A fitted model's guesses for possibly hypothetical materials (not first-principles results).

Sc2MgRuO6 (space group R-3); ML-r²SCAN; energy offset of the next same-spin conduction band: 0.05 eV
Ac7GdH24 (space group I41/acd); ML-r²SCAN; energy offset of the next same-spin conduction band: 0.17 eV
K3Ni2SbO6 (space group C2/m); ML-r2SCAN+U; energy offset of the next same-spin conduction band: 0.92 eV
NpCaCl6 (space group R-3); ML-r2SCAN+rVV10; energy offset of the next same-spin conduction band: 0.02 eV
CaFe2S2O8 (space group P1); ML-r2SCAN+U; energy offset of the next same-spin conduction band: 0.06 eV
PuAcAg2O6 (space group R-3); ML-r²SCAN; energy offset of the next same-spin conduction band: 0.01 eV
EuBe3F8 (space group Pm); ML-r2SCAN+U; energy offset of the next same-spin conduction band: 1.31 eV
C22H34In2Ni2Cl20 (space group P-1); ML-r2SCAN+rVV10; energy offset of the next same-spin conduction band: 0.06 eV
C26H30Co2Sb16O6 (space group P-1); ML-r2SCAN+rVV10; energy offset of the next same-spin conduction band: 0.10 eV
C16H14CoN4O2S2 (space group P-1); ML-r2SCAN+rVV10; energy offset of the next same-spin conduction band: 0.10 eV
CaCuBi2Ba2F14 (space group C2/c); ML-r²SCAN; energy offset of the next same-spin conduction band: 0.00 eV
Ca4UCd2Ag2As2Se6 (space group P-1); ML-r2SCAN+rVV10; energy offset of the next same-spin conduction band: 0.10 eV